Crystal  Space group  Case  Method  Result
Ca1 Nb2 Ru2 Se8  C2/m  -  ML-r2SCAN+rVV10  interband ε<sub>2</sub> at 5 eV 8.7
Bi2 Ca2 Se1 Sr2  I4/mmm  -  ML-r2SCAN+rVV10 and r2SCAN  highest LO frequency of the IR-active modes 282 cm⁻¹
Al1 F6 Sc1  P-31c  -  ML-DFT-r2SCAN  gap to the next-higher conduction band 0.01 eV
As2 C2 Ti3 V1  P3m1  -  ML-DFT-r2SCAN  elastic stiffness C11 266 GPa
As6 Te6 Zn1  P-4m2  -  ML-r2SCAN+rVV10 shifted to the HSE06 gap  lowest photon energy with direct absorption coefficient α<sub>dir</sub> ≥ 1 μm⁻¹ 0.90 eV
Ag1 Ba1 La1 Se3  P4<sub>2</sub>/mbc  -  ML-r2SCAN and r2SCAN+rVV10  ionic dielectric constant 8.3
C2H10N2O6P2Ba2  P21/c  -  ML-r2SCAN+rVV10  universal elastic anisotropy index 0.91
ScCr2Cu2Ni6Pt2  Pc  -  ML-DFT-r2SCAN  RMS Fermi velocity 1.79 ×10⁵ m/s
O3 Ra1 Tc1  R-3m  temp. 300 K  ML-DFT-r2SCAN  lattice thermal diffusivity (D<sub>lat</sub>) 2.20 mm²/s
B12 Br3 H9 N2 Zn1  P-1  -  ML-r2SCAN + spin-orbit coupling  spin-splitting coefficient α for conduction electrons 0.0000 eV Å
Cu2 Mo3 O8  P6<sub>3</sub>mc  -  ML-DFT-HSE06  estimated direct gap E<sub>g</sub>^dir 1.99 eV
Mn4 Si1 Te6  Cc  -  ML-r2SCAN+rVV10 shifted to the HSE06 gap  ideal solar cell efficiency for a 0.5 μm thick absorber with direct absorption only 23.0 %
AlFe3CuSiO9  Fmm2  -  ML-r2SCAN+U  average sound velocity 4.28 km s⁻¹
Ce1 Sc1 Si1  I4/mmm  -  ML-DFT-r2SCAN  largest atomic magnetic moment 1.03 μ_B
B4 Ge6 Hf1 In9 Re1  P4/mmm  -  ML-DFT-r2SCAN  net magnetization 0.013 T
Al2 Cu3 W1  P4/mmm  -  ML-DFT-r2SCAN  universal elastic anisotropy index 2.02